These calculated values have been blurred a little, so none is exact

approximate HSE06 run on cubic Sc2O3 [Ia-3], Mg on Sc's site next to Si on Sc's site (remark: the host may rearrange around Mg_Sc(+1)) finished: binding energy of the pair in charge state +2 = 0.6 eV
approximate HSE06 run on 4H-SiC, one Cl atom in place of a host C atom adjacent to the P_Si substitutional defect finished: binding energy (positive if they attract) (between neutral defects) = 2.17 eV
approximate HSE06 run on monoclinic ZrO2, one Sc atom in place of a host Zr atom and one Ta atom in place of a host Zr atom on neighbouring sites finished: binding energy (attraction positive) for Sc_Zr(0) + Ta_Zr(+1) → Sc_Zr–Ta_Zr(+1) = 0.02 eV
approximate HSE06 run on zinc-blende ZnSe, complex of Li replacing a Zn atom and a V_Se vacancy finished: complex binding energy, Li_Zn(-1) + v_Se(+2) → Li_Zn–v_Se(+1) = 1.12 eV
approximate HSE06 run on monoclinic HfO2 [P21/c], Sc on Hf's site next to Zr on Hf's site finished: binding energy (Fermi level at mid-gap) = -0.22 eV
approximate HSE06 run on diamond cubic Si [Fd-3m], nearest-neighbor pair of an extra, interstitial Na atom and substitutional B on the Si sublattice finished: charge-neutral pair binding energy = 0.88 eV
approximate HSE06 run on InGaZnO4 [P2/m], Si substituting for Ga next to the Zn vacancy, an ordered alloy finished: fixed-charge binding energy for Si_Ga(+1) + v_Zn(-2) → Si_Ga–v_Zn(-1) = 0.94 eV
approximate HSE06 run on rutile SnO2 [P42/mnm], N on the O sublattice adjacent to substitutional Ta on the Sn site finished: binding energy for N_O(0) + Ta_Sn(+1) → N_O–Ta_Sn(+1) = -0.55 eV